At the ML-r²SCAN+rVV10 level, Ta–Al–La–O glass (18.8 at.% Ta, 8.4 at.% Al, 5.2 at.% La and 67.5 at.% O) (remark: a learned potential made the glass) shows a density (d) of 6.71 g/cm³. At the ML-HSE06+D3 level, AlCd$_2$In$_3$S$_8$ (No. 13) shows a static k value of 13.1. At the ML-r2SCAN level, a (10$\bar{1}$) slab of Hf$_5$ZrBa$_5$ (No. 8) shows a surface energy of 0.36 J/m2. At the ML-r²SCAN+U+rVV10 level, Mo$_2$W$_2$Se$_5$O$_5$ (No. 2) shows an effective mass of a hole (m*$_h$) of 1.10 m_e. According to ML-HSE06+SOC, Ge/Al$_{0.4375}$Ga$_{0.5625}$As$_{0.5}$P$_{0.5}$, pseudomorphic on GaAs(001) (remark: this method failed a lab check) has a conduction band lineup (second layer measured from the first layer) of 0.07 eV. At the ML-r²SCAN+rVV10 level, a (001) slab of In$_3$ScS$_6$ (No. 2) shows an IP of 6.57 eV. According to ML-r²SCAN+rVV10, V$_2$TeO$_8$ (No. 59) has a K$_0$ of 71 GPa. According to ML-r2SCAN, PbPtBr$_6$ (No. 15) has a r2SCAN-calculated ε$_{inf}$ of 5.51. At the ML-HSE06 level, a niobium-on-tungsten substitution in W$_2$O$_3$(PO$_4$)$_2$ (No. 62) (remark: further charges may be stable) shows a trap level E$_t$ − E$_v$ (+/0) of 1.26 eV. According to ML-r²SCAN+rVV10, Cs2Au2P2S6 (C2/m) has a formation energy of -0.70 eV per atom. According to ML-r2SCAN, a (010) slab of TaAlTe$_4$ (No. 36) has a r2SCAN-calculated fluorine adsorption energy ΔE_F of 0.41 eV. According to ML-r²SCAN+U and HSE06, BaSi$_2$(As$_2$O$_7$)$_2$ (No. 15) has an electronic dielectric constant of 2.77. At the ML-r²SCANh level, Cu2 Li1 Pb1 S5 Si1 Tl1 (P2<sub>1</sub>/c) (remark: without LO-TO splitting) shows a highest Γ-point phonon frequency of 540 cm-1. According to ML-r²SCAN+rVV10, Cr4Si2ClO7F (C2/c) has an effective mass of a hole (m*$_h$) of 18.5 m_e. According to ML-r2SCAN, amorphous In40Zn35Ta25 oxide (remark: a learned potential made the glass) has a static dielectric constant of 17.2. At the ML-HSE06+SOC level, Hg$_{0.0625}$Cd$_{0.5}$Mg$_{0.4375}$S$_{0.125}$Se$_{0.75}$Te$_{0.125}$/In$_x$Ga$_{1-x}$As (x = 0.25), pseudomorphic on InP(001) (remark: this method failed a lab check) shows a conduction band lineup (second layer measured from the first layer) of -0.28 eV.